ML-r2SCAN+U gives WCeO4Cl (space group P21/c) a mean electron mass of 6 m_e.